Formula, Space group, System, Theory, Remark, Result
selenium trioxide, R-3c, -, ML-DFT (r2SCAN), -, "Tr(κL)/3 of the isotopically pure material at 300 K (BTE, r2SCAN functional) 47 W/(m K)"
ScIn28Ga3O48, P-1, -, ML-DFT (r2SCAN), -, effective mass of electrons 0.235 m₀
Au3Rh–a-SiO2 interface, -, -, ML-DFT (r2SCAN), a learned potential made the glass; this method failed a lab check, EWF 4.91 eV
HfZrGeC, Cm, -, ML-DFT (r2SCAN), -, predicted band gap 0.00 eV
Ca4Ni7P4Rh3Au2, P-3m1, -, ML-hybrid DFT (HSE06), -, predicted band gap 0.00 eV
CaCuO2, Cmmm, at 300 K, ML-DFT (r2SCAN), -, κL (isotopically pure) 6.4 W/(m K)
"a-In–Zn–Mg–O (17.8 at.% In, 14.1 at.% Zn, 13.7 at.% Mg and 54.4 at.% O)", -, -, ML-DFT (r2SCAN), a learned potential made the glass, ε(0) 13.2
Al2Cd3Cu3Te9I, Cmcm, -, ML-DFT (r2SCAN), -, electronic part of the relative permittivity at the r²SCAN level 9.2